- FrLuAlCuO4 [P63/m]: ML-r²SCAN+U predicted energy gap 2.66 eV
- MgAl2Tc2NiRh2 [P4/mmm]: ML-r2SCAN meta-GGA predicted energy gap 0.00 eV